The following values are all machine-learning estimates of the named functional's results, rather than calculations or measurements. Some random noise has been added.

The ML-estimated r2SCAN prediction for the relaxed adhesion energy (work per area to split the interface, minimized over which surface keeps the impurity) of the interface between Au(111) and TiSi(001) (FeB type) containing Cr at a coverage of 0.57 ML (remark: not checked against measurements) is 3.0 J/m2.
If ML-estimated HSE06 is used for interstitial Cl next to interstitial F in h-BN (P63/mmc), the resulting binding energy of the complex (positive if bound) for neutral defects is 1.7 eV.
Modelling Sn(100)/LiTaO3(11-20) (lithium niobate type) with C at a coverage of 1.42 ML between film and substrate (remark: this method failed a lab check: a work of adhesion's change between two substrates) with ML-estimated r²SCAN+rVV10, one finds that the relaxed work of separation (cost per unit area of detaching the film, with the impurity on the more favourable face) is about 0.5 J/m2.
[ML-estimated r2SCAN] The interface segregation energy for interstitial Ti sitting between the EuSi2 film and the Si(100) surface (remark: an idealized interface) is -2.6 eV.
Property: work of separation (relaxed, with the impurity staying on whichever surface gives the lower energy); system: the Pd(111)/Zr-terminated ZrB2(0001) (aluminium diboride type) junction incorporating B at 4.9 atoms per nm² (remark: not checked against measurements); ML-estimated r2SCAN value: about 4.38 J/m2.
For the defect in diamond cubic silicon (No. 227) made by adding a single Mo interstitial to the dopant-decorated vacancy N4V, we find the ML-estimated HSE06 interstitial trapping energy (energy before capture minus energy after, neutral charge states throughout) to be about 0.2 eV.
In this work, the interstitial detachment energy (cost of moving the added interstitial far from the cluster, all species neutral) for the complex formed when interstitial Cu joins the dopant-decorated vacancy BeV in α-germanium at the ML-estimated HSE06 level is 3.3 eV.
